Estimated by a model fitted to DFT

{"formula": "Cu3NbSe4(110) on a KNdTe2(10-14) substrate", "xc": "ML-estimated r²SCAN+rVV10", "work of separation [J/m²]": 0.64}
{"formula": "film of Rh(111) on WO2(100)", "xc": "ML-estimated r²SCAN+rVV10", "remark": "this method has passed no lab check, and failed one on pairs that react", "work of separation [J/m²]": 2.23}
{"formula": "film of Y(0001) on baddeleyite-structured ZrO2(−111)", "xc": "ML-estimated r²SCAN+rVV10", "remark": "this method failed a lab check: a work of adhesion's change between two substrates", "work of separation [J/m²]": 1.96}
{"formula": "CoPt(100) on a K3As(10-10) substrate", "xc": "ML-estimated r²SCAN+rVV10", "remark": "this method failed a lab check: work of separation", "work of separation [J/m²]": 1.48}